# Surrogate-model predictions

[ML-r2SCAN+rVV10] Re(0001) on Al-ended Ti3AlC2(0001) (312 MAX structure) (remark: this method failed a lab check): work of separation = 4.2 J/m²
[ML-r2SCANh] Ba3Ca6MgZn3S13 (space group P63): electronic permittivity = 4.8
[ML-hybrid DFT (HSE06)] melt-quenched amorphous Si0.79Y0.21OxNy (N/(N+O) = 0.38) (remark: a learned potential made the glass): estimated gap with tail states = 4.5 eV
[ML-r2SCAN with HSE06's shift] melt-quenched amorphous Zr0.37Hf0.25Al0.21Ta0.17O1.98 (remark: a learned potential made the glass; this method failed a lab check): estimated Tauc gap = 5.0 eV
[ML-r2SCAN+D4] Nb2VO3(AsO4)3 (space group P-1): shear modulus = 45 GPa
[ML-HSE06 + spin-orbit coupling] ZnS0.3125Te0.6875/GaAs0.625P0.3125Sb0.0625 on AlP(001) (remark: this method failed a lab check): electron barrier from the first layer into the second = 0.0 eV
[ML-r2SCAN with HSE06 band edges] O9Sr4Ta2 (space group P2_1/c), O vacancy (V(O)) (remark: further charges may be stable): transition level above valence band (+1/0) = 4.3 eV
[ML-DFT (r2SCAN)] Ni7Pt4Te (space group Immm): bulk modulus = 164 GPa
[ML-DFT (r2SCAN)] Ag2Ca2InO12P3 (space group Cc), (010) facet: surface energy = 0.8 J/m2
[ML-DFT (r2SCAN)] As2Ca9SSe6 (space group Cmcm): energy of formation = -2.1 eV/atom
[ML-RPBE] Hf3V (space group P-6m2), (11-20) facet: adsorption energy of O by RPBE = -3.2 eV
[ML-hybrid DFT (HSE06)] ordered Sr0.2Ca0.8O (space group C2/m), Br-on-O substitution (Br(O)) (remark: further charges may be stable): transition level above valence band (+1/0) = 5.2 eV
[ML-r2SCAN+rVV10] Im-3m V(100) on Fd-3m HfMo2(110) (remark: this method failed a lab check): work of separation = 5.2 J/m²
[ML-DFT (r2SCAN)] Sn dissolved in Ti at 500 K: free energy of segregation to grain boundaries = -0.2 eV
[ML-r2SCAN+rVV10] Th3Sc3Zr4Mg7Ag3Si7Sn3 (space group P3m1): bulk modulus = 89 GPa
[ML-DFT (r2SCAN)] Ce2Ge5Ni4Pa3 (space group P-1): energy of formation = -0.7 eV/atom